KMgVO4 (P-1), temperature: 300 by ML-r²SCAN → isotope-pure κph at T = 300 K, averaged over directions (BTE, r2SCAN) 1.23 W/mK
Mg3AlN3 (P63/m), at 300 K by ML-r²SCAN → isotope-pure lattice thermal conductivity (LTC) 14.6 W/mK
ScCrSbO6 (P21), evaluated at temperature T = 300 K by ML-r2SCAN+U → isotope-pure lattice thermal conductivity (LTC) 10.8 W/mK
K2SnO2Se (Cmcm), temperature: 300 by ML-r2SCAN+rVV10 → isotope-pure κph at T = 300 K, averaged over directions (BTE, r2SCAN) 1.70 W/mK
SrCa2Al6C6 (P3), evaluated at temperature T = 300 K by ML-r²SCAN → isotope-pure lattice thermal conductivity (LTC) 12.2 W/mK
Sr2BN2Br (R-3m), evaluated at temperature T = 300 K by ML-r²SCAN → isotope-pure lattice thermal conductivity (LTC) 4.5 W/mK
KCaSb (P4/nmm) by ML-r2SCAN+rVV10 → isotope-pure κph at T = 300 K, averaged over directions (BTE, r2SCAN) 1.99 W/mK
Ca2HfPbF12 (Cc), evaluated at temperature T = 300 K by ML-r²SCAN → isotope-pure lattice thermal conductivity (LTC) 0.92 W/mK
Sr2AgScO4 (P4/mmm), evaluated at temperature T = 300 K by ML-r²SCAN → isotope-pure lattice thermal conductivity (LTC) 5.1 W/mK
C5H8N4O2 (Pca21), evaluated at temperature T = 300 K by ML-r2SCAN+rVV10 → isotope-pure lattice thermal conductivity (LTC) 1.64 W/mK
La4Bi2O9 (P21), temperature: 300 by ML-r²SCAN → isotope-pure κph at T = 300 K, averaged over directions (BTE, r2SCAN) 1.18 W/mK
RbLuMg6S8 (R3m) by ML-r²SCAN → isotope-pure κph at T = 300 K, averaged over directions (BTE, r2SCAN) 8.8 W/mK
Cu2Mn4WTe8 (P-42m) by ML-r2SCAN+rVV10 → isotope-pure κph at T = 300 K, averaged over directions (BTE, r2SCAN) 2.59 W/mK
Al2CrO6 (P42/mnm), evaluated at temperature T = 300 K by ML-r²SCAN → isotope-pure lattice thermal conductivity (LTC) 16.3 W/mK
dicesium disulfide (Cs2S2) (Immm) by ML-r2SCAN+rVV10 → isotope-pure κph at T = 300 K, averaged over directions (BTE, r2SCAN) 0.95 W/mK
Cu4Ag15Hg6Au15Se40 (P-4), evaluated at temperature T = 300 K by ML-r2SCAN+rVV10 → isotope-pure lattice thermal conductivity (LTC) 0.45 W/mK